Estimated by a model fitted to DFT

When As migration by the vacancy mechanism in AlN [P63mc] (wurtzite, on N's site, paired with a vacancy of N, charge -1) is calculated with ML-predicted DFT-r2SCAN, the migration barrier is 4.99 eV.
We ran surrogate DFT-HSE06 on the (Na(In)–N(P)) defect complex in indium(III) phosphide (InP) and found that its pairing energy (positive means attraction) for N(P)× + Na(In)′ → (N(P)–Na(In))′ is 0.64 eV.
When the (Coᵢ–S(O)) defect complex in cubic indium(III) oxide is calculated with estimated DFT-HSE06 (remark: shallow levels aren't counted), the (+1/+2) double donor level above the valence band is 1.97 eV.
We ran estimated DFT-r2SCAN on P hopping between interstitial positions in hafnia (HfO₂) [Pca2₁] (polar orthorhombic, +1 charge state) and found that its migration barrier is 1.37 eV.
We ran estimated DFT-HSE06 on the (C(Sb)–B(Ga)) defect complex in gallium antimonide (GaSb) and found that its pairing energy (positive means attraction) for neutral defects is -0.54 eV.
When the (Liᵢ–Ca(Si)) defect complex in α-quartz silicon dioxide [P3₂21] is calculated with estimated DFT-HSE06, the pairing energy (positive means attraction) for Ca(Si)• + Liᵢ• → (Ca(Si)–Liᵢ)•• is 0.2 eV.
We ran ML-predicted DFT-r2SCAN on Si-vacancy-assisted migration of Si-site Cr in silicon (Si) (neutral) and found that its migration barrier is 1.51 eV.
We ran ML-predicted DFT-HSE06 on the (Coᵢ–Ba(Ga)) defect complex in gallium(III) arsenide (GaAs) and found that its pairing energy (positive means attraction) for Ba(Ga)′ + Coᵢ• → (Ba(Ga)–Coᵢ)× is 0.52 eV.
When F hopping between interstitial positions in yttria (Y₂O₃) [Ia3̄] (bixbyite, +1 charge state) is calculated with ML-predicted DFT-r2SCAN, the migration barrier is 1.96 eV.
We ran ML-DFT-HSE06 on the (Liᵢ–Fᵢ) defect complex in 4H-silicon carbide and found that its pairing energy (positive means attraction) for Fᵢ• + Liᵢ• → (Fᵢ–Liᵢ)•• is 0.34 eV.
When Sb migration by the interstitial mechanism in SnO [P4/nmm] (tetragonal, charge +5) is calculated with ML-estimated DFT-r2SCAN, the migration barrier is 1.61 eV.
When the (Ti(Ga)–Sr(Ga)) defect complex in beta-gallium(III) oxide is calculated with surrogate DFT-HSE06 (remark: shallow levels aren't counted), the (0/+1) donor level below the conduction band is 3.58 eV.